Ge2SiO6 (space group Ibam) by ML-r²SCAN -> high-frequency dielectric constant ε_∞ (r2SCAN) 2.54
Ca11Al2Sb3N3 (space group Pmm2), (112)-oriented surface by ML-PBEsol -> specific surface energy 0.80 J m-2
Sr0.5Ca0.5SnO3/Ba0.5Sr0.5GeO3 on BiInO3(001) by an ML model of a dielectric-dependent hybrid + spin-orbit coupling (remark: this method failed a lab check) -> conduction band offset of Ba0.5Sr0.5GeO3 with respect to Sr0.5Ca0.5SnO3 -1.99 eV
La2SiB4Mo2O17 (space group P-1), (1-11)-oriented surface, from the bulk band edges by ML-r²SCAN -> ionization potential (IP) 7.76 eV
interface of β-In0.5Al1.5O3 with β-Al0.5In0.25Ga1.25O3, coherently strained to (−201)-oriented β-InGaO3 by an ML model of a dielectric-dependent hybrid + spin-orbit coupling (remark: this method failed a lab check) -> valence band offset of β-Al1.5In0.5O3 with respect to β-Al0.5In0.25Ga1.25O3 -0.30 eV
amorphous aluminum silicon oxynitride (Al0.61Si0.39O1.407N0.192) by ML-r²SCAN (remark: a learned potential made the glass) -> ΔE_f -2.77 eV per atom
ZnO(0001)–YPd3 interface by ML-r2SCAN with HSE06 band edges (remark: this method failed a lab check) -> Schottky barrier height for electrons -0.46 eV
Zn3HgS4 (space group R3m), (01-18)-oriented surface by ML-r2SCAN+rVV10 -> ionization potential (IP) 6.08 eV
tetragonal Bi2O2Te(101) on antifluorite K2Te(110) by ML-r2SCAN+rVV10 (remark: this method failed a lab check) -> ideal work of separation (W_sep) 0.49 J m-2
Ir(001) on GaPO4(01−12) (berlinite structure) by ML-r2SCAN+rVV10 with HSE06 band edges -> Schottky barrier height for electrons 2.81 eV
amorphous scandium silicon oxynitride (Sc0.52Si0.48O1.331N0.273) by ML-HSE06 (remark: a learned potential made the glass) -> predicted bandgap energy with band tails included 4.48 eV
RbNpTe2 (space group P63/mmc) by ML-r²SCAN -> shear elastic modulus 16.8 GPa
Cr(110) on Ti2N(111) (anti-rutile structure) by ML-r2SCAN+rVV10 (remark: this method failed a lab check) -> separation work 3.37 J m-2
RbSb2 (space group C2/m) by ML-HSE06 -> predicted bandgap 0.81 eV
CoPo2 (space group P-3m1) by ML-r2SCAN+rVV10 -> shear elastic modulus 21.3 GPa
Fm-3m HoTe(100) on Fm-3m VN(100) by ML-r2SCAN+rVV10 (remark: this method failed a lab check) -> ideal work of separation (W_sep) 1.13 J m-2
MgIr4Au3 (space group Pbcn) by ML-r²SCAN -> E_form -0.02 eV per atom
a-Zr0.68Ga0.21Ge0.11O1.89 by ML-r2SCAN with HSE06's shift (remark: a learned potential made the glass; this method failed a lab check) -> predicted Tauc gap 5.11 eV
Bi3Ti2Si (space group P-3m1) by ML-r²SCAN -> predicted bandgap 0.00 eV
interface of LaYO3 with PbZrO3, coherently strained to (001)-oriented BiInO3 by an ML model of a dielectric-dependent hybrid + spin-orbit coupling (remark: this method failed a lab check) -> conduction band offset of PbZrO3 with respect to LaYO3 -2.72 eV
Pd6AgGa (space group P4/mmm) by ML-r²SCAN -> plasma frequency ω_p 5.35 eV
amorphous Si30As9Te61 by ML-r2SCAN+rVV10 (remark: a learned potential made the glass) -> Young's modulus of elasticity 17.6 GPa
interface of Ga0.5625Al0.4375Sb with Cd0.6875Mg0.3125S0.1875Se0.8125, coherently strained to (001)-oriented Zn0.625Cd0.375Se by ML-HSE06 + spin-orbit coupling (remark: this method failed a lab check) -> conduction band offset of Cd0.6875Mg0.3125S0.1875Se0.8125 with respect to Al0.4375Ga0.5625Sb -0.71 eV
amorphous W0.29Mo0.24Ga0.24Fe0.23 alloy by ML-r²SCAN (remark: a learned potential made the glass; the modulus is about 15% above a fully relaxed glass's) -> Young's modulus of elasticity 160 GPa
Bi2InTaO7 (space group Imma) by ML-r²SCAN -> predicted bandgap 2.60 eV
AgY on an amorphous HfO2 substrate by ML-r²SCAN (remark: a learned potential made the glass) -> unrelaxed W_sep 3.17 J m-2
Fe13O20 (space group Pmma) by ML-r2SCAN+U -> shear elastic modulus 68 GPa
tetragonal TiAl(001) on Ag3PSe3(11-20) (R3c) by ML-r2SCAN+rVV10 (remark: this method failed a lab check) -> ideal work of separation (W_sep) 3.51 J m-2
Ru alloyed with S (T = 600 K) by ML-r²SCAN -> grain boundary segregation free energy -1.67 eV
a-Zr0.72La0.16Y0.12O1.86 by ML-r²SCAN (remark: a learned potential made the glass) -> DC dielectric constant 23.6
YMnInO5 (space group P21/c) by ML-r2SCAN+U -> E_form -2.52 eV per atom
a-S0.66As0.29Ga0.05 by ML-r2SCAN+D3 (remark: a learned potential made the glass) -> ΔE_f -0.10 eV per atom